Estimates, from a fitted model

# ML-estimated formation enthalpy [eV/atom]; ML-estimated volume per atom [Å³ per atom]; ML-estimated Debye temperature [K]; ML-estimated volume modulus [GPa]
YBe6Ni3: -0.35 10.80 610 131
ZnSb2Cl12: -0.94 29.4 150 10.0
Eu2Ge2S7: -1.22 23.7 240 40.6
LaSnFe2: -0.33 20.5 270 77
MoC: -0.19 10.25 760 351
Ti0.91Hf0.09N: -1.80 9.83 770 298
Ag3Bi: 0.03 19.88 160 77
BiO6: -0.23 14.91 210 22.5
Zn4O: -0.51 14.68 270 75
YMg3Pb2O7: -2.53 13.25 390 105
ordered P3Se1.5S9.5: -0.16 25.4 190 11.5
WGe5: 0.01 16.97 390 127
Nb3.2Pt0.8: -0.32 17.34 340 226
Ce2CrN3: -1.56 13.50 420 161
Zn3GeS4: -0.80 20.5 310 49.7
RbReSn3O10: -1.88 14.86 350 90
Pr0.3Nd0.7CoO2.985 (space group Pnma): -2.57 11.01 480 174
ZnH2WSeO8: -1.43 12.18 300 40.2
S3Hg2: -0.18 23.7 150 25.8
Ca6Ge3H2O13: -2.69 13.11 450 80
KS3Cl (space group R3m, No. 160): -0.70 27.5 180 12.1
RbScSb2O7 (space group P21/c): -2.25 14.94 400 91
CuP: -0.13 15.09 350 99
ZnPt5Se (space group P4/mmm, No. 123): -0.25 15.68 240 186
Cu2Si: -0.06 12.76 380 134
Hg3Bi0.53Lu0.53Fe0.97O0.05: -0.11 21.2 150 67
InP6: -0.11 20.3 320 45.9
MnSe2O4: -1.24 14.94 280 43.3
Rh2SbIn: -0.47 16.94 250 150
TiSe3: -1.01 21.3 230 44.7
GaIO: -1.47 24.4 200 29.5
SnTe2: -0.21 31.5 150 29.0